Q: What does an ML model of the study of a defect (r2SCAN+rVV10, against HSE06's band edges) give for interstitial hydrogen in SiSeS (P2_1/c) (remark: further charges may be stable)?
A: The E_f(defect) at E_F = (E_V + E_C)/2 for the most favorable chemical potentials is 1.8 eV.

Q: What does ML-r2SCAN+rVV10 with HSE06 band edges give for Lu on Bi's site in Ag5BiS4 (Pmmn) (in the growth that favours it most) (remark: further charges may be stable)?
A: The defect formation energy at mid-gap is 0.6 eV.

Task: estimate the ML-r2SCAN+rVV10 with HSE06 band edges result for interstitial nickel in CdInPSe (R3m) (at the defect's most favorable μ limit) (remark: further charges may be stable).
Answer: defect formation energy at mid-gap 1.9 eV

Q: What does ML-r2SCAN with HSE06 band edges give for a substitutional cobalt impurity at the magnesium site in huntite (CaMg3(CO3)4) (at the defect's most favorable μ limit) (remark: further charges may be stable)?
A: The defect formation energy at mid-gap is 0.3 eV.

Q: What does ML-r2SCAN with HSE06 band edges give for a substitutional arsenic impurity at the phosphorus site in SrSi2P4 (Fddd) (at the defect's most favorable μ limit) (remark: further charges may be stable)?
A: The defect formation energy at mid-gap is 0.0 eV.

Q: What does an ML model of the study of a defect (r2SCAN, against HSE06's band edges) give for a substitutional chromium impurity at the arsenic site in Al8SbAs7 (F-43m) (remark: further charges may be stable)?
A: The E_f(defect) at E_F = (E_V + E_C)/2 for the most favorable chemical potentials is 2.1 eV.

Task: estimate the ML-r2SCAN+rVV10 with HSE06 band edges result for Ca vacancy in CaZn3Se4 (Pmn21) (in the growth that favours it most) (remark: further charges may be stable).
Answer: defect formation energy at mid-gap 1.0 eV

Q: What does ML-r2SCAN with HSE06 band edges give for Rh on Ge's site in Ge (P63/mmc) (in the growth that favours it most) (remark: further charges may be stable)?
A: The defect formation energy at mid-gap is 1.8 eV.

Task: estimate the ML model of the study of a defect (r2SCAN, against HSE06's band edges, with one trapped carrier's self-interaction removed) result for a substitutional manganese impurity at the scandium site in YSc3O6 (P2_1/m) (remark: further charges may be stable).
Answer: E_f(defect) at E_F = (E_V + E_C)/2 for the most favorable chemical potentials 0.2 eV

Task: estimate the ML-r2SCAN+rVV10 with HSE06 band edges result for a substitutional copper impurity at the magnesium site in magnesium telluride (P6_3/mmc) (at the defect's most favorable μ limit) (remark: further charges may be stable).
Answer: defect formation energy at mid-gap 0.8 eV

Task: estimate the ML-r2SCAN with HSE06 band edges result for a substitutional iridium impurity at the chromium site in Ag2Cr2SiS6 (C2/m) (at the defect's most favorable μ limit) (remark: further charges may be stable).
Answer: defect formation energy at mid-gap 0.8 eV

Task: estimate the ML-r2SCAN with HSE06 band edges result for F on O's site in LuNbGe2Bi2Sb2O16 (P-4m2) (in the growth that favours it most) (remark: further charges may be stable).
Answer: defect formation energy at mid-gap -0.1 eV

Q: What does ML-r2SCAN with HSE06 band edges give for a substitutional sulfur impurity at the fluorine site in SrAlSiO4F (C2/c) (at the defect's most favorable μ limit) (remark: further charges may be stable)?
A: The defect formation energy at mid-gap is 4.2 eV.

Q: What does an ML model of the study of a defect (r2SCAN, against HSE06's band edges) give for a substitutional cobalt impurity at the gallium site in KGaGeSe4 (I-4) (remark: further charges may be stable)?
A: The E_f(defect) at E_F = (E_V + E_C)/2 for the most favorable chemical potentials is 0.5 eV.

Q: What does an ML model of the study of a defect (r2SCAN, against HSE06's band edges) give for interstitial selenium in Ca2Ge7O16 (P-4b2) (remark: further charges may be stable)?
A: The E_f(defect) at E_F = (E_V + E_C)/2 for the most favorable chemical potentials is 2.3 eV.

Q: What does ML-r2SCAN with HSE06 band edges give for a substitutional nickel impurity at the vanadium site in magnesium pyrovanadate (P2_1/c) (at the defect's most favorable μ limit) (remark: further charges may be stable)?
A: The defect formation energy at mid-gap is 3.6 eV.

Task: estimate the ML model of the study of a defect (r2SCAN, against HSE06's band edges) result for a substitutional niobium impurity at the tungsten site in Sr7W4O19 (C2/m) (remark: further charges may be stable).
Answer: E_f(defect) at E_F = (E_V + E_C)/2 for the most favorable chemical potentials 0.6 eV

Q: What does an ML model of the study of a defect (r2SCAN, against HSE06's band edges, with one trapped carrier's self-interaction removed) give for a substitutional niobium impurity at the germanium site in germanium carbide (F-43m) (remark: further charges may be stable)?
A: The E_f(defect) at E_F = (E_V + E_C)/2 for the most favorable chemical potentials is 3.0 eV.

Q: What does ML-r2SCAN with HSE06 band edges give for interstitial Ga in Ba3GaN3 (P63/m) (in the growth that favours it most) (remark: further charges may be stable)?
A: The defect formation energy at mid-gap is 1.3 eV.

Task: estimate the ML-r2SCAN with HSE06 band edges result for Y on P's site in YPSe3 (P21/c) (in the growth that favours it most) (remark: further charges may be stable).
Answer: defect formation energy at mid-gap 1.8 eV

Q: What does ML-r2SCAN+rVV10 with HSE06 band edges give for a substitutional oxygen impurity at the phosphorus site in Ba3Sn2P4 (P2_1/c) (at the defect's most favorable μ limit) (remark: further charges may be stable)?
A: The defect formation energy at mid-gap is 1.5 eV.

Q: What does an ML model of the study of a defect (r2SCAN, against HSE06's band edges) give for interstitial hydrogen in zinc(II) oxide (Fm-3m) (remark: further charges may be stable)?
A: The E_f(defect) at E_F = (E_V + E_C)/2 for the most favorable chemical potentials is 0.8 eV.

Task: estimate the ML-r2SCAN with HSE06 band edges result for a substitutional selenium impurity at the phosphorus site in BaGe2P2 (P4_2mc) (at the defect's most favorable μ limit) (remark: further charges may be stable).
Answer: defect formation energy at mid-gap 1.3 eV

Task: estimate the ML-r2SCAN with HSE06 band edges result for a substitutional silver impurity at the strontium site in strontium molybdate(VI) (P2_1/c) (at the defect's most favorable μ limit) (remark: further charges may be stable).
Answer: defect formation energy at mid-gap 1.0 eV

Q: What does ML-r2SCAN with HSE06 band edges give for an indium self-interstitial in Ho3Nb2InO11 (P-1) (at the defect's most favorable μ limit) (remark: further charges may be stable)?
A: The defect formation energy at mid-gap is 2.2 eV.

Q: What does ML-r2SCAN with HSE06 band edges give for Bi vacancy in KMnBi (P4/nmm) (in the growth that favours it most) (remark: further charges may be stable)?
A: The defect formation energy at mid-gap is 1.9 eV.

Task: estimate the ML-r2SCAN with HSE06 band edges result for a substitutional aluminum impurity at the boron site in scandium orthoborate (R-3c) (at the defect's most favorable μ limit) (remark: further charges may be stable).
Answer: defect formation energy at mid-gap 1.3 eV

Task: estimate the ML-r2SCAN+rVV10 with HSE06 band edges result for a silver antisite on the gold site in Ag5Au3S4 (P1) (at the defect's most favorable μ limit) (remark: further charges may be stable).
Answer: defect formation energy at mid-gap 0.0 eV

Task: estimate the ML-r2SCAN with HSE06 band edges result for a substitutional aluminum impurity at the zirconium site in Zr3BN5 (Cmc2_1) (at the defect's most favorable μ limit) (remark: further charges may be stable).
Answer: defect formation energy at mid-gap 2.0 eV

Q: What does ML-r2SCAN with HSE06 band edges give for Ba on Sb's site in Ba6SbP3 (P21/m) (in the growth that favours it most) (remark: further charges may be stable)?
A: The defect formation energy at mid-gap is 1.4 eV.

Q: What does ML-r2SCAN with HSE06 band edges give for a substitutional rhodium impurity at the scandium site in YSc3Se6 (P2_1/m) (at the defect's most favorable μ limit) (remark: further charges may be stable)?
A: The defect formation energy at mid-gap is 0.6 eV.

Q: What does ML-r2SCAN with HSE06 band edges give for a substitutional sulfur impurity at the oxygen site in zirconium tungstate (P2_13) (at the defect's most favorable μ limit) (remark: further charges may be stable)?
A: The defect formation energy at mid-gap is 1.2 eV.